Neural-network predictions for possibly hypothetical materials:

formula, theory, remark, work of separation [J/m²]
Zr(0001) on TaN-ended Ta2N(11−21) (ε-Fe2N structure), ML-r²SCAN+rVV10, this method failed a lab check, 4.10
interface between Mo(110) and IrSi(011) (MnP structure), ML-r²SCAN+rVV10, this method failed a lab check, 4.36
interface between Pt(111) and Ti-terminated Ti5Si3(10−11) (Mn5Si3 structure), ML-r²SCAN+rVV10, this method failed a lab check, 5.29
interface between Na(110) and ZnWO4(010) (wolframite structure), ML-r²SCAN+rVV10, this method failed a lab check, 0.86
interface between Cr(110) and CoSi2(110) (fluorite structure), ML-r²SCAN+rVV10, this method failed a lab check, 4.38
interface between Al(111) and Si2N2O(110) (sinoite structure), ML-r²SCAN+rVV10, this method failed a lab check, 1.65
interface between TiN(001) and LiCl(110) (rock salt structure), ML-r²SCAN+rVV10, this method failed a lab check, 0.47
interface between CuZn(110) and SrMoO4(001) (scheelite structure), ML-r²SCAN+rVV10, this method failed a lab check, 0.50
interface between Pt(001) and RuB2(110) (ruthenium diboride structure), ML-r²SCAN+rVV10, this method failed a lab check, 4.54
interface between Pd(001) and Ni2Si(210) (Co2Si structure), ML-r²SCAN+rVV10, this method failed a lab check, 4.04
interface between Pd(111) and WC-terminated W2C(110) (ζ-Fe2N structure), ML-r²SCAN+rVV10, this method failed a lab check, 4.34
interface between Cr(110) and Ta2C(0001) (anti-CdI2 structure), ML-r²SCAN+rVV10, this method failed a lab check, 5.08